Surrogate-model predictions

ZrSiO4 in I41/amd, Sn on Si's site next to Ti on Si's site by ML-predicted hybrid DFT (HSE06) => pair binding energy (> 0 is attractive) for Fermi energy at the valence band edge 0.08 eV